Predictions of a model fitted to DFT

La2GaAlO6 (C2/m) by ML-r²SCAN → CBM effective mass 0.8 m₀